# Values estimated by a neural network for materials that may not exist (not simulated directly)

Calculations on a Zr2Ni/AlN(0001) stack with ML-DFT-r2SCAN yield an interfacial energy of 1.4 J m⁻². Calculations on a ZrSi2/GaAs(001) stack with ML-DFT-r2SCAN yield an interfacial energy of 0.1 J m⁻². With ML-DFT-r2SCAN, we obtain for a NbN/CdS(000-1) stack an interfacial energy of -0.2 J m⁻². With ML-DFT-r2SCAN, we obtain for a Sc3In/BP(001) stack an interfacial energy of -0.3 J m⁻². With ML-DFT-r2SCAN, we obtain for a ScRe2/CdS(0001) stack an interfacial energy of -0.8 J m⁻². With ML-DFT-r2SCAN, we obtain for a ZrC/CdS(10-10) stack an interfacial energy of -0.1 J m⁻². With ML-DFT-r2SCAN, we obtain for WIr3 on Ge(111) an interfacial energy of 1.1 J m⁻². With ML-DFT-r2SCAN, we obtain for a NiAs/GaN(0001) stack an interfacial energy of 1.5 J m⁻². Calculations on a Sm/ZnO(000-1) stack with ML-DFT-r2SCAN yield an interfacial energy of -7.1 J m⁻². Calculations on Ta5Si3 on ZnSe(110) with ML-DFT-r2SCAN yield an interfacial energy of 1.5 J m⁻². With ML-DFT-r2SCAN, we obtain for a ScIr/AlAs(110) stack an interfacial energy of 0.7 J m⁻². Calculations on an OsB2/4H-SiC(0001) stack with ML-DFT-r2SCAN yield an interfacial energy of 1.8 J m⁻². With ML-DFT-r2SCAN, we obtain for a TaB2/GaSb(001) stack an interfacial energy of 1.4 J m⁻². Calculations on Ti2Pd on H-terminated diamond(001) with ML-DFT-r2SCAN yield an interfacial energy of 1.9 J m⁻². With ML-DFT-r2SCAN, we obtain for a Fe3Pt/InGaAs2(001) stack an interfacial energy of 1.7 J m⁻². Calculations on a PdSi/H-terminated diamond(001) stack with ML-DFT-r2SCAN yield an interfacial energy of 1.4 J m⁻². With ML-DFT-r2SCAN, we obtain for a ZrOs/CdSe(10-10) stack an interfacial energy of 0.2 J m⁻². Calculations on Ti3Pd5 on AlGaN2(000-1) with ML-DFT-r2SCAN yield an interfacial energy of 0.7 J m⁻². With ML-DFT-r2SCAN, we obtain for Gd on AlGaN2(10-10) an interfacial energy of -2.1 J m⁻². With ML-DFT-r2SCAN, we obtain for TiSb2 on GaP(001) an interfacial energy of 0.9 J m⁻². Calculations on a Pd2As/c-BN(001) stack with ML-DFT-r2SCAN yield an interfacial energy of 4.8 J m⁻². With ML-DFT-r2SCAN, we obtain for a Zr5Pb3/AlGaN2(0001) stack an interfacial energy of 0.7 J m⁻². With ML-DFT-r2SCAN, we obtain for a HfW2/ZnTe(110) stack an interfacial energy of 1.1 J m⁻². Calculations on an ErGa3/Ge(111) stack with ML-DFT-r2SCAN yield an interfacial energy of 0.4 J m⁻².